1. Y12Ca3Sb10P5 [Pnma]: ML-r²SCAN+rVV10 reflectance (633 nm) 37.8 %
2. Ga3Pt4Y2Ge [P2/m]: ML-r²SCAN reflectance (633 nm) 58.7 %
3. Zr48Si15As [P1]: ML-r²SCAN reflectance (633 nm) 55.0 %
4. CaCeTi2O6 [I-42m]: ML-r²SCAN+U reflectance (633 nm) 6.5 %
5. Cu4PdLa5 [P4/mmm]: ML-r²SCAN reflectance (633 nm) 49.1 %
6. Ga6RhY2 [P-3m1]: ML-r²SCAN reflectance (633 nm) 58.1 %
7. Ag8Ca4As7 [P21/m]: ML-r²SCAN reflectance (633 nm) 38.3 %
8. Y7Zn2Cu5IrRu [P4/mmm]: ML-r²SCAN reflectance (633 nm) 48.6 %
9. AgSc2Se [Cmcm]: ML-r²SCAN reflectance (633 nm) 49.1 %
10. Sc2PdC [R-3m]: ML-r²SCAN reflectance (633 nm) 50.8 %
11. Mg14NiCu [Amm2]: ML-r²SCAN reflectance (633 nm) 84.5 %
12. Fe2Cu3 [C2/m]: ML-r²SCAN reflectance (633 nm) 61.7 %
13. CdNi6Y12 [Im-3]: ML-r²SCAN reflectance (633 nm) 54.1 %
14. Ni2Ca2AsSi [P31m]: ML-r²SCAN reflectance (633 nm) 50.6 %
15. Ga3Tl4Y2Ge [P-4m2]: ML-r²SCAN reflectance (633 nm) 67.3 %
16. SnCoMn2 [R32]: ML-r²SCAN reflectance (633 nm) 50.9 %